W5As6 (P63/mcm) / ML-r2SCAN / L*: 75
BaMgCr2C2 (Amm2) / ML-r2SCAN+rVV10 / L*: 69
Ba2HoFe2O7 (I4/mmm) / ML-r2SCAN+U / L*: 44
BaSr2Ru (R-3m) / ML-r2SCAN / L*: 77
Sr8Sc2N (C2/m) / ML-r2SCAN+rVV10 / L*: 76
TaNbP (Pnma) / ML-r2SCAN / L*: 79
Ba3Pd4In4 (Pmmm) / ML-r2SCAN+rVV10 / L*: 76
Ti5TaPd4 (P4/mmm) / ML-r2SCAN / L*: 77
Al3Ir3Ga (P-1) / ML-r2SCAN / L*: 73
Hf5Fe2AsPb3S4 (C2) / ML-r2SCAN / L*: 72
HfRuGa (P-62m) / ML-r2SCAN / L*: 74
Nb4Mg2C (Fd-3m) / ML-r2SCAN / L*: 79